Approximate values: calculated results with some random noise added.

The approximate r²SCAN result for the charge-state transition level (0/-1) referenced to the VBM of the F-Se pair (F_{S}–Se_{S}) in molybdenite (moly disulfide) (P6₃/mmc) (remark: F_S–Se_S(0) has its parts in two layers; F_S–Se_S(-1) has its parts in two layers) is about 0.92 eV.
Applied to the Cl-F pair (Cl_{C}–Fᵢ) in 4H-carborundum (remark: at or just beyond a band edge in HSE06), approximate r²SCAN gives the charge-state transition level (-1/-2) referenced to the VBM as about 3.1 eV.
Q: What is the approximate HSE06 impurity energy at the interface relative to the Ge interior for Sb in place of Ge or Si at the interface of Ge on Si(001) (1.69×10¹⁴ per cm²)? A: -0.11 eV.
We report the approximate r2SCAN+rVV10 work of separation per unit area for a film of Mg₂Si (111) on InGaZnO₄ (11-20) as about 1.89 J/m^2.
For S for Si in plane 2 (site 2, with 1 Ti and 4 Si as neighbours) at a contact of amorphous Ti0.50Si0.50 on Si, sample 26, the approximate r2SCAN (VASP, relaxed) segregation energy with respect to a bulk site is -1.1 eV.
The approximate r2SCAN+rVV10 with HSE06 band edges result for the E_c(ZrO₂) - E_c(Bi₂Te₂Se) of the tetragonal ZrO₂ (101)/Bi₂Te₂Se (0001) heterojunction is about 3.28 eV.
For the Mg-Si pair (Mg_{Si}–Si_{N}) in β-trisilicon tetranitride, the charge-state transition level (-2/-3) referenced to the VBM at the approximate HSE06 level of theory is about 4.4 eV.
We report the approximate HSE06 complex binding energy for neutral pair from neutral constituents (positive if bound) for the C-C pair (C_{N}–C_{N}) in aluminium nitride as 0.91 eV.
Entry for the antimony impurity in a cavity of the amorphous Ti₀.₆₂(Si,Ge)0.38 overlayer at its contact with the Si₀.₅Ge₀.₅ substrate (site 3, neighbouring 3 Ti, 3 Ge and 3 Si, sample 1): approximate r2SCAN (VASP, relaxed) segregation energy with respect to a bulk site = about -0.64 eV.
The E_v(HfSe₂) - E_v(MoS₂) obtained with approximate r2SCAN+rVV10 with HSE06 band edges for MoS2 on HfSe2 (remark: this method failed a lab check: barrier for holes) is about 0.68 eV.
For migration of the Au interstitial in α-quartz silicon(IV) oxide (q = -1), we find the approximate r²SCAN migration barrier ΔE_m in all three dimensions (upper limit) to be 1.16 eV.
Method: approximate r²SCAN; property: charge-state transition level (-1/-2) referenced to the VBM; structure: the Al-vacancy pair (Al_{Ga}–Va_{Ga}) in gallium mononitride; value: 1.02 eV.
Checked the approximate HSE06 metastable charge-state transition level (+4/+3) referenced to the VBM for B on Al's site next to C on N's site in wurtzite AlN (P63mc) (remark: B_Al–C_N(+3) has rearranged away from the named sites) and got 0.34 eV.
For vacancy-mediated C diffusion on the O sublattice in θ-aluminum(III) oxide (q = -2) (remark: At the highest saddle the closed shell isn't the lowest electronic state), the approximate HSE06 energy barrier for migration along [0 1 0] is 4.0 eV.
Method: approximate HSE06; property: bulk-to-interface segregation energy ΔE_seg (Al₀.₂₅Ga₀.₇₅As bulk reference); structure: the Si-on-Al or Si-on-Ga substitutional defect at the interface of Al₀.₂₅Ga₀.₇₅As on (001) GaAs (at a coverage of 1.56 × 10¹⁴ atoms cm⁻²); value: about -0.02 eV.
If you need the complex binding energy for Al_{Zn}⁺¹ + Oᵢ⁻² ⇌ (Al_{Zn}–Oᵢ)⁻¹ (positive if bound) for the Al-O pair (Al_{Zn}–Oᵢ) in indium gallium zinc oxide (P2/m, chemically ordered alloy), approximate PBE0 gives about 1.8 eV.
